| compound | space group | case | functional | remark | result |
|---|---|---|---|---|---|
| BaB2S6 | Cmce | at a temperature of 300 K | ML-r2SCAN | - | isotopically pure lattice thermal conductivity 1.43 W/m-K |
| Ba3TiO5 | I4/mcm | (112) surface, from the bulk band edges | ML-r2SCAN | - | VBM depth below vacuum 2.40 eV |
| In0.125Ga0.875As/In0.5625Al0.4375As on InP(110) | - | - | ML-HSE06 + spin-orbit coupling | this method failed a lab check | valence band offset (first layer relative to the second layer) 0.32 eV |
| CdZn4Be3Se8 | P1 | Cd on the Be site (Cd_Be), in the growth regime where the defect forms most readily | ML-r²SCAN with HSE06 band edges | further charges may be stable | midgap formation energy 0.18 eV |